Neural-network predictions.

| Compound | Symmetry | System | Method | Remark | Result |
|---|---|---|---|---|---|
| Mn2Sb2S4BrCl | P1, #1 | - | ML-r²SCAN+rVV10 | - | me* 0.7 mₑ |
| Nb2AuC | P63/mmc | Nb and C on each other's sites, charge: 0 | ML-r2SCAN | - | defect formation energy E_form of a closely spaced antisite pair 7.1 eV |
| a-Fe70Si7P23 (at.%) | - | - | ML-r2SCAN | a learned potential made the glass | energy of formation -0.2 eV per atom |
| Ba2ZnC | P6_3/mmc, #194 | - | ML-r2SCAN | - | plasma frequency 2.2 eV |
| Ta2V4O9 | Pbcn | - | ML-HSE06 | - | ion-clamped dielectric constant 6.0 |
| MgCeF6 | R-3, #148 | V_{F} | ML-r²SCAN with HSE06 band edges | further charges may be stable | trap level Et − Ev (0/−1) 5.8 eV |
| rhombohedral CaPdF6(01-12)/monoclinic BiVO4(010) interface | - | - | ML-r²SCAN+rVV10 | this method failed a lab check | work of separation 0.7 J/m² |
| HfZr2C3 | C2/m, #12 | (100) face | ML-r2SCAN | - | work function Φ 4.1 eV |
| non-crystalline Al0.36Y0.35B0.29O1.19N0.21 | - | - | ML-r²SCAN+rVV10 | a learned potential made the glass | energy of formation -3.0 eV per atom |
| BaTiO3/BiAl0.75Sc0.25O3 heterostructure, coherently strained to (001)-oriented PbZr0.25Hf0.75O3 | - | - | an ML model of a dielectric-dependent hybrid + SOC | this method failed a lab check | ΔEv (BaTiO3 relative to BiAl0.75Sc0.25O3) -0.2 eV |
| gold | - | gold vacancy (V_{Au}) diffusion, path: the easiest | ML-r²SCAN on a learned potential's paths | - | diffusion energy barrier 0.5 eV |
| ordered In0.5Ga0.5N | Pmc2_1, #26 | Mg_{In} | ML-DD-RSH-CAM | further charges may be stable | trap level Et − Ev (0/−1) 0.2 eV |
| Hf12Ga20Co6Ir9 | Fm-3m, #225 | - | ML-r2SCAN | - | shear modulus 81 GPa |
| non-crystalline Ga12Sb23Se65 (at.%) | - | - | an ML model of a learned potential | - | mass density 5.0 g/cm³ |
| Cs6LiAsH8 | P-1, #2 | - | ML-r²SCAN+rVV10 | - | estimated band gap 1.5 eV |
| TbScSnBaF2 | Amm2, #38 | - | ML-r2SCAN | - | room-temperature resistivity 93 μΩ·cm |
| Tm3Ni2Ga9 | P-4m2 | - | ML-r2SCAN | - | shear modulus 56 GPa |
| Hg0.875Mg0.125Se/ZnS0.25Se0.625Te0.125 heterostructure, coherently strained to (001)-oriented GaAs | - | - | ML-HSE06 + SOC | this method failed a lab check | ΔEc (ZnS0.25Se0.625Te0.125 relative to Hg0.875Mg0.125Se) 1.5 eV |
| SbLa2O4F | P32 | - | ML-r2SCAN | - | estimated band gap 3.5 eV |
| Rb2Sr2US6 | C2/m, #12 | neutral V_{Sr}, Sr-rich conditions | ML-r²SCAN+rVV10 | - | defect formation enthalpy ΔHf 7.2 eV |
| YThO3Br | P-3m1, #164 | - | ML-r2SCAN | - | heat of formation -3.6 eV per atom |
| a-Ni76Ta12Si12 (at.%) | - | - | ML-r2SCAN | a learned potential made the glass; the modulus is about 15% above a fully relaxed glass's | Young's modulus 138 GPa |
| Cu3Zn8 | C2/m | - | ML-r2SCAN | - | shear modulus 45 GPa |
| YPdAgIn | F-43m, #216 | neutral V_{Ag}, Ag-rich conditions | ML-r2SCAN | - | defect formation enthalpy ΔHf 0.5 eV |